| formula | functional | remark | result |
|---|---|---|---|
| Ge18In12S60Te10 glass | ML-r2SCAN+rVV10 | a learned potential made the glass | Young's modulus E 22.0 GPa |
| B0.76Hf0.24O0.711N0.606 glass | ML-r2SCAN+rVV10 | a learned potential made the glass | mass density 4.37 g/cc |